Estimated by a model fitted to DFT

alpha-quartz SiO2 (P3221), As on O's site next to P on Si's site; ML-predicted HSE06; pairing energy (As_O⁺ + P_Si⁺ ⇌ (As_O-P_Si)²⁺, positive if bound) -0.44 eV
ZrHfO₄ (No. 7), calcium–iron complex (Ca_Hf–Fe_Zr), modeled as an ordered alloy; ML-estimated HSE06; pairing energy (Ca_Hf⁰ + Fe_Zr⁰ ⇌ (Ca_Hf-Fe_Zr)⁰, positive if bound) 0.7 eV